Estimates for ideal, clean interfaces

Formula & Theory & Ideal work of separation (W$_{sep}$) [J/m^2] \\
\hline
ScAs(100) on a HfB$_2$(11-20) substrate & ML-predicted r²SCAN+rVV10 & 2.26 \\
tetragonal HfO$_2$(001) on an Er$_2$O$_2$Se(01-11) substrate & ML-predicted r²SCAN+rVV10 & 1.06 \\